Output of a DFT surrogate for real and hypothetical materials (not first-principles results).

Calculations on Mg4TaN4 (space group P2_1/c) with ML-PBEsol yield an estimated VBM–CBM gap of 0.00 eV.
Calculations on LiAu3Al5 (space group Imm2) with ML-r²SCAN yield an estimated VBM–CBM gap of 0.00 eV.
Calculations on YPd2Ga (space group P4/mmm) with ML-r²SCAN yield an estimated VBM–CBM gap of 0.00 eV.
Calculations on Ca2Ag3Zn5 (space group P-4m2) with ML-r²SCAN yield an estimated VBM–CBM gap of 0.00 eV.